1. Os(0001) on AlF3(11−20) (rhombohedral trifluoride structure): ML-r2SCAN+rVV10 (remark: this method failed a lab check) interface separation energy 0.35 J/m^2
2. Zn4B2S6O25 (10-11) [No. 147], from the bulk band edges: ML-HSE IP 9.90 eV
3. CuWTi [No. 129]: ML-r²SCAN rigidity modulus 90 GPa
4. Pt3Sn(111) deposited on X2 oxyorthosilicate-structured Y2SiO5(001): ML-r2SCAN+rVV10 (remark: this method failed a lab check) interface separation energy 1.10 J/m^2
5. KGdCuO3 [P21/m], (11-1) surface: ML-r2SCAN+U surface energy per unit area 0.65 J/m^2
6. a-Al0.55Si0.45OxNy (N/(N+O) = 0.67): ML-r2SCAN with HSE06's shift (remark: a learned potential made the glass; this method failed a lab check) predicted band gap energy by the Tauc method 4.65 eV
7. Sr2SnTe2S2 [C2/m]: ML-r2SCAN+rVV10 predicted band gap 0.51 eV
8. ZnY11SiTe9 [No. 12]: ML-r2SCAN+rVV10 bulk elastic modulus 62 GPa
9. Ga7BN8 [No. 8], Si_N: ML-r2SCAN with HSE06 band edges (remark: further charges may be stable) acceptor ionization energy (0/-) 2.21 eV
10. Al7MgAg23EuF48 [No. 1]: ML-r²SCAN rigidity modulus 12.5 GPa
11. Sr5Sb2 [No. 15]: ML-r2SCAN+rVV10 predicted band gap 0.00 eV
12. AlY2Ba3SbN4 [No. 2]: ML-GW (G0W0@r2SCAN) predicted band gap 1.26 eV
13. a-As10Ga5Ge11Te74: ML-HSE (remark: a learned potential made the glass) predicted band gap excluding tail states 1.27 eV
14. Mo on AlGaN2(10-10): ML-r2SCAN with HSE06 band edges (remark: this method failed a lab check) Schottky barrier Φ_n 1.79 eV
15. AlPtHf2 [No. 11]: ML-r²SCAN bulk elastic modulus 147 GPa
16. Ba2SnSb2 [Cmc21]: ML-r2SCAN+rVV10 electron effective mass m* 0.33 m₀
17. GaCu6Se2 [No. 11]: ML-GGA-PBEsol formation energy -0.10 eV per atom
18. In2CoSc [No. 63]: ML-r²SCAN formation energy -0.23 eV per atom
19. a-As32Ge19S26Si10Te13: an ML model of a learned potential volumetric mass density 3.84 g/cm³
20. TaBiO3 [No. 227]: ML-r²SCAN formation energy -2.16 eV per atom
21. YGa2 on AlGaN2(10-10): ML-r²SCAN interface energy 1.01 J/m^2
22. MgF2(101)/GaAs(111)B interface: ML-r2SCAN+rVV10 with HSE06 band edges valence band offset (MgF2 relative to GaAs) -6.05 eV
23. In6PdLi (111) [No. 225]: ML-RPBE RPBE-calculated hydrogen adsorption energy ΔE_H* 0.30 eV
24. C12H10N4O2 [No. 14]: ML-r²SCAN bulk elastic modulus 14.1 GPa
25. a-B21Ba29Sb50: ML-r2SCAN+rVV10 (remark: a learned potential made the glass) volumetric mass density 5.17 g/cm³
26. Y2MgNi2 [P4/mbm]: ML-r²SCAN bulk elastic modulus 74 GPa
27. FeAl6(100) on a RuTe2(110) substrate: ML-r2SCAN+rVV10 (remark: this method failed a lab check) work of separation per unit area 2.17 J/m^2
28. Hf3Sr4Ba2O10S2 [No. 139]: ML-HSE predicted band gap 4.06 eV
29. ZnSiSe3 [Ibam], (101) surface, from the bulk band edges: ML-r²SCAN IP 6.00 eV
30. In0.125Al0.8125Ga0.0625Sb/In0.3125Al0.6875As0.25Sb0.75 heterostructure (substrate: AlAs0.6875Sb0.3125(001)): ML-HSE06 + spin-orbit coupling (remark: this method failed a lab check) conduction band offset (In0.3125Al0.6875As0.25Sb0.75 relative to In0.125Al0.8125Ga0.0625Sb) 0.09 eV
31. Ag(110)/monolayer GeS contact: ML-r2SCAN+rVV10 with HSE06 band edges (remark: this method failed a lab check) Schottky barrier Φ_n 0.79 eV
32. GaBiSrO4 [No. 63]: ML-r2SCAN+rVV10 bulk elastic modulus 94 GPa